ML estimates for real and hypothetical materials (not simulated directly).

ML-r²SCAN run on NbAl3Co3SiNi3 (Im-3m, no. 229) finished: α_s (opaque sample) = 46.9 %
ML-r²SCAN run on Hf9ZnGe2 (I4/mmm, no. 139) finished: hyperbolic bandwidth = 0.000 eV